Estimates, from a fitted model

For each compound: ML-estimated enthalpy of formation from the elements [eV per atom]; ML-estimated thermal conductivity k [W/(m K)]; ML-estimated Debye θ [K]; ML-estimated hardness H [GPa]; ML-estimated shear modulus [GPa]
Br2.29Cl1.71K2Pd = -1.50 1.09 160 0.75 7.7
NbCo2Si (space group Fm-3m, No. 225) = -0.50 19.4 420 10.3 88
IrOF = -0.99 11.9 300 9.0 53
KNb4InO12 = -2.69 1.90 400 7.2 47.3
AgCaAlF6 = -3.36 1.53 370 2.91 28.3
SbAs3F12 = -2.20 0.91 190 1.02 8.3
In3Si2F17 = -3.03 2.43 310 3.26 23.5
CsH4F5 = -1.97 1.22 190 0.60 5.2